Approximate values: calculated results with some random noise added.

Method: approximate r²SCAN (VASP, unrelaxed); property: energy of segregation from the bulk; structure: Ga for Si in plane 2 (site 2, with 1 Ti and 4 Si as neighbours) at a contact of amorphous Ti0.50Si0.50 on Si, sample 7; value: -0.8 eV.
Going by approximate r²SCAN (VASP, relaxed), the energy of segregation from the bulk for the antimony dopant replacing silicon at site 1 of atomic plane 3 (coordinated by 4 Si) at the interface between silicon and amorphous Ti$_{0.50}$Si$_{0.50}$, sample 7 should be 0.1 eV.
[approximate HSE06 with spin–orbit coupling] The energy of segregation from the bulk for the phosphorus dopant replacing silicon at site 1 of atomic plane 3 (coordinated by 4 Si) at the interface between silicon and amorphous Ti$_{0.33}$Si$_{0.67}$, sample 4 is about -0.98 eV.
Next is the As-for-Si substitution in layer 3 of a-Ti$_{0.50}$(Si,Ge)0.50/Si$_{0.5}$Ge$_{0.5}$ interface sample 7 (site 1, NN: 3 Ge + 1 Si), where approximate r²SCAN (VASP, relaxed, force limit: 0.01) puts the energy of segregation from the bulk at -0.85 eV.
The approximate r²SCAN (VASP, relaxed) data give the energy of segregation from the bulk for the Ga-for-Si substitution in layer 2 of a-Ni$_{0.50}$(Si,Ge)0.50/Si$_{0.5}$Ge$_{0.5}$ interface sample 1 (site 2, NN: 2 Ge + 2 Si) as about -0.29 eV.
The approximate r²SCAN (VASP, relaxed) value of the energy of segregation from the bulk for the S dopant occupying Si site 5 in the amorphous Ti$_{0.50}$Si$_{0.50}$ contact film on Si (wide sample 4, neighboring atoms: 6 Ti and 2 Si) is -2.5 eV.
In this work, the energy of segregation from the bulk for Ga substituting for Ge in the amorphous Ti$_{0.50}$(Si,Ge)0.50 contact film on Si$_{0.5}$Ge$_{0.5}$ (site 10, 8 Ti neighbors, sample 17) at the approximate r²SCAN (Ansatz, unrelaxed, k points: 4) level is about 0.06 eV.
Density functional theory with approximate HSE06 (VASP, unrelaxed) puts the energy of segregation from the bulk for the As-for-Si substitution in layer 1 of a-Ti$_{0.33}$(Si,Ge)0.67/Si$_{0.5}$Ge$_{0.5}$ interface sample 2 (site 1, NN: 2 Ge + 2 Si) at about -0.8 eV.
Modelling C for Si in plane 4 (site 1, with 2 Ge and 2 Si as neighbours) at a contact of amorphous Ti0.62(Si,Ge)0.38 on Si0.5Ge0.5, sample 1 with approximate HSE06 with spin–orbit coupling, one finds that the energy of segregation from the bulk is about -0.3 eV.
The table lists the approximate r²SCAN (VASP, relaxed) energy of segregation from the bulk for Sb for Si in plane 4 (site 1, with 4 Si as neighbours) at a contact of amorphous Ni0.50Si0.50 on Si, sample 3 as about -0.69 eV.
We report the approximate HSE06 with spin–orbit coupling energy of segregation from the bulk for the P_Si point defect in layer 1 of Si$_{0.5}$Ge$_{0.5}$/a-Ti$_{0.62}$(Si,Ge)0.38 interface sample 1 (site 3, coordination environment: 2 Ti, 1 Ge, 2 Si) as -1.34 eV.
In this work, the energy of segregation from the bulk for As replacing Si in atomic layer 2 of the interface between amorphous Ti$_{0.50}$(Si,Ge)0.50 and Si$_{0.5}$Ge$_{0.5}$ (site 1, coordinated to 3 Ge and 1 Si, wide sample 1) at the approximate r²SCAN (VASP, relaxed) level is -0.82 eV.
Method: approximate r²SCAN (VASP, unrelaxed, k points: 4, spin orbit: False); property: energy of segregation from the bulk; structure: the indium dopant replacing silicon at site 1 of atomic plane 4 (coordinated by 4 Si) at the interface between silicon and amorphous Ti$_{0.50}$Si$_{0.50}$, sample 11; value: -0.81 eV.
For the Sn_Si defect coordinated to 2 Ti and 4 Si at site 4 in plane 2 of Si/a-Ti$_{0.50}$Si$_{0.50}$ junction sample 9, approximate HSE06 with spin–orbit coupling gives the energy of segregation from the bulk as about -0.33 eV.
If you need the energy of segregation from the bulk for Ga for Ge in plane 1 (site 3, with 1 Ti, 2 Ge and 1 Si as neighbours) at a contact of amorphous Ti0.33(Si,Ge)0.67 on Si0.5Ge0.5, sample 2, approximate r²SCAN (Ansatz, unrelaxed, k points: 2) gives -0.1 eV.
In the approximate r²SCAN (VASP, relaxed) description of the S-doped a-Ti$_{0.33}$(Si,Ge)0.67/Si$_{0.5}$Ge$_{0.5}$ contact (sample 2, dopant on Ge site 3 in plane 1, next to 1 Ti, 2 Ge and 1 Si), the energy of segregation from the bulk is -1.53 eV.
Checked the approximate r²SCAN (VASP, relaxed) energy of segregation from the bulk for the B-for-Si substitution in layer 4 of a-Ti$_{0.33}$(Si,Ge)0.67/Si$_{0.5}$Ge$_{0.5}$ interface sample 4 (site 1, NN: 1 Ge + 3 Si) and got -0.30 eV.
